the InAs0.3125P0.6875/In0.1875Ga0.8125As0.875Sb0.125 heterojunction (substrate: GaAs(110)) was studied in ML-HSE06 + SOC (remark: this method failed a lab check), where its VBM of InAs0.3125P0.6875 relative to In0.1875Ga0.8125As0.875Sb0.125 equals -0.30 eV.
the In0.375Ga0.625As/In0.8125Al0.0625Ga0.125As heterojunction (substrate: In0.3125Al0.6875As(001)) was studied in ML-HSE06 + SOC (remark: this method failed a lab check), where its VBM of In0.375Ga0.625As relative to In0.8125Al0.0625Ga0.125As equals -0.10 eV.
the In0.125Al0.375Ga0.5N/In0.0625Ga0.9375N heterojunction (substrate: GaN(0001)) was studied in ML-HSE06 + SOC (remark: this method failed a lab check), where its VBM of In0.125Al0.375Ga0.5N relative to In0.0625Ga0.9375N equals -0.17 eV.
Within ML-HSE06 + SOC, the AlP/Si0.03125Ge0.96875 heterojunction (substrate: Ge(110)) (remark: this method failed a lab check) is found to have a VBM of AlP relative to Si0.03125Ge0.96875 of -1.58 eV.
the Al0.25Ga0.75As/Si0.65625Ge0.34375 heterojunction (substrate: GaSb(001)) was studied in ML-HSE06 + SOC (remark: this method failed a lab check), where its VBM of Al0.25Ga0.75As relative to Si0.65625Ge0.34375 equals -0.23 eV.
the Al0.4375Ga0.5625As/GaAs0.3125P0.4375Sb0.25 heterojunction (substrate: Si0.5Ge0.5(001)) was studied in ML-HSE06 + SOC (remark: this method failed a lab check), where its VBM of Al0.4375Ga0.5625As relative to GaAs0.3125P0.4375Sb0.25 equals -0.43 eV.
Within ML-HSE06 + SOC, the Al0.0625Ga0.9375N/In0.0625Al0.1875Ga0.75N heterojunction (substrate: ZnO(0001)) (remark: this method failed a lab check) is found to have a VBM of Al0.0625Ga0.9375N relative to In0.0625Al0.1875Ga0.75N of 0.03 eV.
the In0.0625Al0.0625Ga0.875P/Cd0.0625Mg0.9375S0.6875Se0.3125 heterojunction (substrate: Zn0.375Cd0.625Se(001)) was studied in ML-HSE06 + SOC (remark: this method failed a lab check), where its VBM of In0.0625Al0.0625Ga0.875P relative to Cd0.0625Mg0.9375S0.6875Se0.3125 equals 1.70 eV.
Within ML-HSE06 + SOC, the InAs0.125P0.875/Al0.75Ga0.25As heterojunction (substrate: GaAs(001)) (remark: this method failed a lab check) is found to have a VBM of InAs0.125P0.875 relative to Al0.75Ga0.25As of 0.21 eV.
Within ML-HSE06 + SOC, the AlAs/In0.125Ga0.875N heterojunction (substrate: GaN(0001)) (remark: this method failed a lab check) is found to have a VBM of AlAs relative to In0.125Ga0.875N of 0.30 eV.
Within ML-HSE06 + SOC, the In0.375Ga0.625As/In0.125Al0.875As0.6875Sb0.3125 heterojunction (substrate: In0.625Al0.375Sb(001)) (remark: this method failed a lab check) is found to have a VBM of In0.375Ga0.625As relative to In0.125Al0.875As0.6875Sb0.3125 of 0.22 eV.
Within ML-HSE06 + SOC, the Zn0.1875Cd0.8125Se/CdS0.625Te0.375 heterojunction (substrate: MgSe(001)) (remark: this method failed a lab check) is found to have a VBM of Zn0.1875Cd0.8125Se relative to CdS0.625Te0.375 of -0.39 eV.
the InAs0.3125P0.6875/In0.75Al0.25P heterojunction (substrate: GaAs(001)) was studied in ML-HSE06 + SOC (remark: this method failed a lab check), where its VBM of InAs0.3125P0.6875 relative to In0.75Al0.25P equals 0.45 eV.
Within ML-HSE06 + SOC, the In0.1875Al0.125Ga0.6875As0.625P0.375/GaAs heterojunction (substrate: GaAs(110)) (remark: this method failed a lab check) is found to have a VBM of In0.1875Al0.125Ga0.6875As0.625P0.375 relative to GaAs of -0.20 eV.
the Ge/ZnSe0.9375Te0.0625 heterojunction (substrate: GaAs(001)) was studied in ML-HSE06 + SOC (remark: this method failed a lab check), where its VBM of Ge relative to ZnSe0.9375Te0.0625 equals 1.33 eV.
Within ML-HSE06 + SOC, In0.0625Al0.9375N/In0.1875Al0.0625Ga0.75N on GaN(0001) (remark: this method failed a lab check) is found to have a VBM of In0.0625Al0.9375N relative to In0.1875Al0.0625Ga0.75N of -0.71 eV.
the In0.4375Al0.5625As/Al0.75Ga0.25As0.25Sb0.75 heterojunction (substrate: InP(001)) was studied in ML-HSE06 + SOC (remark: this method failed a lab check), where its VBM of In0.4375Al0.5625As relative to Al0.75Ga0.25As0.25Sb0.75 equals -0.67 eV.
the InAs/AlAs0.0625Sb0.9375 heterojunction (substrate: GaSb(001)) was studied in ML-HSE06 + SOC (remark: this method failed a lab check), where its VBM of InAs relative to AlAs0.0625Sb0.9375 equals -0.16 eV.
In0.0625Al0.75Ga0.1875As0.5625P0.4375/ZnSe on GaAs(001) was studied in ML-HSE06 + SOC (remark: this method failed a lab check), where its VBM of In0.0625Al0.75Ga0.1875As0.5625P0.4375 relative to ZnSe equals 0.41 eV.
Within ML-HSE06 + SOC, the Al0.125Ga0.875N/In0.1875Al0.0625Ga0.75N heterojunction (substrate: GaN(0001)) (remark: this method failed a lab check) is found to have a VBM of Al0.125Ga0.875N relative to In0.1875Al0.0625Ga0.75N of -0.28 eV.
Within ML-HSE06 + SOC, the In0.4375Al0.4375Ga0.125P/AlP heterojunction (substrate: GaAs(001)) (remark: this method failed a lab check) is found to have a VBM of In0.4375Al0.4375Ga0.125P relative to AlP of 0.16 eV.
Within ML-HSE06 + SOC, the In0.4375Al0.5625As/In0.125Ga0.875As heterojunction (substrate: GaAs(001)) (remark: this method failed a lab check) is found to have a VBM of In0.4375Al0.5625As relative to In0.125Ga0.875As of -0.22 eV.
AlAs0.6875Sb0.3125/In0.4375Al0.5625As on GaAs0.625Sb0.375(001) was studied in ML-HSE06 + SOC (remark: this method failed a lab check), where its VBM of AlAs0.6875Sb0.3125 relative to In0.4375Al0.5625As equals 0.19 eV.
the In0.5625Ga0.4375As/InAs heterojunction (substrate: InAs(110)) was studied in ML-HSE06 + SOC (remark: this method failed a lab check), where its VBM of In0.5625Ga0.4375As relative to InAs equals 0.11 eV.